Machine-learning estimates, not calculations

We ran surrogate r2SCAN+rVV10 on the hexagonal Hf5Al3N(10-10)/monoclinic Nb2Se3(10-1) interface and found that its ideal work of separation is 1.45 J m⁻².

We ran surrogate r2SCAN+rVV10 on P4132 Ta3Al2C(110) on Pm-3m LaMg(100) and found that its ideal work of separation is 2.86 J m⁻².

We ran surrogate r2SCAN+rVV10 on F-43m GaAs(100) on P4/nmm PrOCl(001) and found that its ideal work of separation is 0.55 J m⁻².

When the monoclinic ZrO2(11-1)/orthorhombic Si2CN4(100) interface is calculated with surrogate r2SCAN+rVV10, the ideal work of separation is 1.41 J m⁻².